Machine-learning estimates for known or invented materials (not first-principles results):

compound  space group  method  cohesion energy calculated with SO coupling [eV atom⁻¹]
tetragonal AuAgY  P4/nmm  ML-r²SCAN  4.17
EuCdSi4N7  P2/c  ML-r²SCAN  5.45
triclinic Ga2ZnTe3Se  P1  ML-r²SCAN+rVV10  2.93
Ti6NbCa  Amm2  ML-r²SCAN  4.37
TlNbSe3  Pnma  ML-r²SCAN+rVV10  4.03
monoclinic Sc2AcNa3Te6  C2/m  ML-r²SCAN+rVV10  3.88
orthorhombic Pr2NTe  Cccm  ML-r²SCAN+rVV10  5.51
tetragonal In3Hf2Cu  P4/mmm  ML-r²SCAN  3.95